# Approximate values from a learned model for possibly hypothetical materials (not first-principles results)

ML-r²SCAN+rVV10 run on KTbTe2 (space group P-31m) (remark: without LO-TO splitting) finished: highest zone-center phonon = 157 cm-1
ML-PBEsol+U run on V2Co2O7 (space group P-1) (remark: without LO-TO splitting) finished: highest zone-center phonon = 911 cm-1
ML-r2SCAN run on CdLaCsO3 (space group P21/m) (remark: without LO-TO splitting) finished: highest zone-center phonon = 544 cm-1
ML-r2SCAN run on Ir4ThLu (space group F-43m) (remark: without LO-TO splitting) finished: highest zone-center phonon = 209 cm-1
ML-r²SCAN+U run on SrV4O8 (space group P21/c) (remark: without LO-TO splitting) finished: highest zone-center phonon = 714 cm-1
ML-r2SCAN run on Ra3Nb2O18P4 (space group P-1) (remark: without LO-TO splitting) finished: highest zone-center phonon = 1176 cm-1
ML-r2SCAN run on ZrNpBa2O6 (space group C2/m) (remark: without LO-TO splitting) finished: highest zone-center phonon = 733 cm-1
ML-r2SCAN run on W3Pt2Ni8V6Ta4 (space group Cmmm) (remark: without LO-TO splitting) finished: highest zone-center phonon = 331 cm-1
ML-r2SCAN run on CaEuSb (space group P63/mmc) (remark: without LO-TO splitting) finished: highest zone-center phonon = 182 cm-1
ML-r2SCAN run on SmVO4 (space group I41/amd) (remark: without LO-TO splitting) finished: highest zone-center phonon = 907 cm-1
ML-r2SCAN run on RuGd2O6 (space group C2/c) (remark: without LO-TO splitting) finished: highest zone-center phonon = 810 cm-1
ML-r2SCAN run on ZnMg9Ba2F26 (space group P2/m) (remark: without LO-TO splitting) finished: highest zone-center phonon = 547 cm-1